Predictions of a model fitted to DFT for possibly hypothetical materials (not simulated directly)

Calculations on La₂Zr₆Fe₂Si₈Ni(331) surface (F-43m) with ML-r2SCAN meta-GGA yield a WF of 3.50 eV.
Calculations on YSb(100) surface (Fm-3m) with ML-r2SCAN+rVV10 yield a WF of 4.13 eV.
With ML-r2SCAN meta-GGA, we obtain for Cu₂Fe₈InLa(110) surface (Pmmn) a WF of 3.62 eV.
Calculations on BiPd₅Mg₆(100) surface (Immm) with ML-r2SCAN meta-GGA yield a WF of 4.05 eV.